Estimated by a model fitted to DFT

estimated r²SCAN+rVV10 gives Fd-3m LaRu2(100) on Im-3m Cs(100) an interfacial work of separation of 0.95 J m-2. estimated r²SCAN+rVV10 gives a film of NiTe2(0001) on AuSn4(001) an interfacial work of separation of 0.69 J m-2. estimated r²SCAN+rVV10 gives Pm-3m ScAl3(110) on P63/mmc Tc(0001) an interfacial work of separation of 3.68 J m-2. estimated r²SCAN+rVV10 predicts that a film of t-ZrO2(001) on AgTcO4(001) has an interfacial work of separation of 1.69 J m-2. estimated r²SCAN+rVV10 gives the Rh(001)–ZrN(110) (rock salt structure) interface (remark: this method has passed no lab check, and failed one on pairs that react) an interfacial work of separation of 4.58 J m-2. estimated r²SCAN+rVV10 predicts that a film of AlB2(10-12) on BiInO3(110) (remark: this method failed a lab check: work of separation) has an interfacial work of separation of 1.41 J m-2. estimated r²SCAN+rVV10 gives the Ca(111)–Ga-terminated Ti2GaC(0001) (211 MAX structure) interface (remark: this method has passed no lab check, and failed one on pairs that react) an interfacial work of separation of 2.01 J m-2. estimated r²SCAN+rVV10 gives Cmcm CrB(021) on P42/mnm TaO2(100) an interfacial work of separation of 3.02 J m-2.